Estimates from a network trained on simulations (not calculations)

| Crystal | Method | Remark | Electron barrier from the first layer into the second [eV] |
|---|---|---|---|
| junction between ZnxCd1−xSe (x = 0.1875) and AlxGa1−xAs (x = 0.125), pseudomorphic on Ge(110) | ML-HSE06 with spin–orbit coupling | this method failed a lab check | 0.6 |